Crystal & Symmetry & Case & Functional & Remark & Result \\
\hline
K3CaGe2Cl9 & P-3m1 & - & ML-r²SCAN+rVV10 & - & hole mass 0.69 m_e \\
Au (001) on ZnAl$_{2}$O$_{4}$ (001) (spinel structure) & - & - & ML-r²SCAN+rVV10 & this method failed a lab check & work of separation 0.80 J/m² \\
Mg1 O12 Sc2 Zr4 & P$\bar{1}$, #2 & - & ML-HSE06 & - & estimated band gap 5.63 eV \\
TiN (001) on MoB$_{2}$ (10$\bar{1}$4) (rhombohedral MoB$_{2}$ structure) & - & - & ML-r²SCAN+rVV10 & this method failed a lab check & work of separation 2.14 J/m² \\
ordered SrHf$_{0.25}$Zr$_{1.75}$O$_{5}$ & P$\bar{1}$, #2 & - & ML-r²SCAN+U & - & hole mass 5.5 m_e \\
BaSi2O2N2 & Pbcn & interstitial C, in the growth that favours it most & ML-r²SCAN with HSE06 band edges & further charges may be stable & formation energy with Fermi level in mid gap 4.56 eV \\
In & I4/mmm, #139 & Al in dilute solid solution & ML-r2SCAN & - & heat of solution from its element 0.55 eV \\
B2 Co1 Cr1 & Pmn2$_{1}$, #31 & - & ML-PBEsol & - & formation energy -0.48 eV/atom \\